{"compound": "MgCr2O2(AsO4)2", "space_group": "P-1", "method": "ML-r²SCAN+U shifted to the HSE06 gap", "birefringence at 589 nm": 1.01}